Estimates for ideal, clean interfaces

## cubic BaO(100)/rhombohedral CaGa₂As₂(10-14)
ML-r2SCAN+rVV10 results
work of separation: 0.9 J/m²

## β′-TaRu(101)/hexagonal Pd₂Si(11-21)
ML-r2SCAN+rVV10 results
work of separation: 3.7 J/m²

## P63/mcm Ta5N6(0001) on P-3m1 Ni2In3(10-10)
ML-r2SCAN+rVV10 results
work of separation: 3 J/m²

## P42/mnm V8N(100) on Immm RbO(001)
ML-r2SCAN+rVV10 results
remark: this method failed a lab check: work of separation
work of separation: 0.5 J/m²

## rock-salt HoAs(100)/half-Heusler NbFeSb(100)
ML-r2SCAN+rVV10 results
remark: this method failed a lab check: work of separation
work of separation: 2.2 J/m²

## Fm-3m Pd(100) on P-31c Ti6O(0001)
ML-r2SCAN+rVV10 results
work of separation: 5.7 J/m²

## orthorhombic FeB(110)/rock-salt GdSb(100)
ML-r2SCAN+rVV10 results
work of separation: 2.3 J/m²

## Pm-3m Ba3SnO(110) on P63/mmc Ti(0001)
ML-r2SCAN+rVV10 results
work of separation: 1.4 J/m²